None of the values below was calculated or measured; each is a machine-learned estimate of what the named method would yield. Some random noise has been added.

The entry for TaN(10-10) (tungsten carbide structure) covered first with a sheet density of 4.0e14 N atoms per cm² and then with Bi(0001) (remark: not checked against measurements) records the estimated r2SCAN separation energy per unit area (after relaxation, impurity kept on the side that minimizes the energy) as 0.1 J/m2.
The estimated r2SCAN value of the interfacial work of separation (both surfaces relaxed, impurity retained by the one that binds it more strongly) for Tl(0001) deposited over an amount of O equivalent to 0.56 ML on O-ended PtCoO2(0001) (delafossite structure) (remark: not checked against measurements) is 1.41 J/m2.
Estimated relaxed work of separation (cost per unit area of detaching the film, with the impurity on the more favourable face) for Co(0001) on fluorite-type CeO2(111) with O impurities at 3.9e14 cm⁻² where the two meet (remark: not checked against measurements) (estimated r2SCAN): about 1.3 J/m2.
Estimated r2SCAN+rVV10 predicts the relaxed adhesion energy (work per area to split the interface, minimized over which surface keeps the impurity) for the Ni(111)/LiTaO3(11-20) (lithium niobate structure) boundary decorated with O at a coverage of 0.60 ML (remark: this method failed a lab check: a work of adhesion's change between two substrates) to be 0.3 J/m2.
With the estimated r2SCAN+rVV10 functional, the relaxed work of separation for Nb2O5(111) (B-type pentoxide structure) coated with Os(0001), with 4.0 atoms of O per square nanometre at the boundary (remark: this method failed a lab check: a work of adhesion's change between two substrates) works out to about 1.5 J/m².
Density functional theory with estimated r2SCAN+rVV10 puts the relaxed separation energy per unit area for Ir(111) bonded to CaSnO3(001) (orthorhombic perovskite structure) with Mg at 11.2 atoms per nm² in between (remark: this method failed a lab check: a work of adhesion's change between two substrates) at about 3.2 J/m².
The film-substrate work of separation (including relaxation, with the impurity remaining on the surface where it is more stable) for Cu(001) on ZrO2-ended BaZrO3(001) (cubic perovskite structure) with 12.5 H atoms per square nanometre trapped beneath the film (remark: not checked against measurements), according to estimated r2SCAN, is 0.50 J/m².
Within estimated r2SCAN+rVV10, the relaxed work of separation (cost per unit area of detaching the film, with the impurity on the more favourable face) for a film of Cr(110) on NbN(001) (rock salt structure) with 6.9 N atoms per square nanometre at the interface (remark: this method has passed no lab check, and failed one on pairs that react) comes to 2.5 J/m².
The estimated r2SCAN prediction for the relaxed film-substrate work of separation of Ca(001) in contact with Hf-ended aluminium diboride-type HfB2(0001) across an interface containing 4.3 O atoms per square nanometre (remark: not checked against measurements) is 1.5 J/m².
For the Mo(110)-on-TaN-ended ε-Fe2N-type Ta2N(11-21) interface carrying Ti at 11.8 atoms per nm² (remark: this method has passed no lab check, and failed one on pairs that react), the relaxed work of adhesion at the estimated r2SCAN+rVV10 level of theory is 4.8 J/m2.
Estimated r2SCAN puts the relaxed work of separation (impurity left on the energetically preferred surface) for N-ended TaN(0001) (tungsten carbide structure) coated with Cr(110), with N at 1/4 monolayer coverage at the boundary (remark: not checked against measurements) at 2.99 J/m².
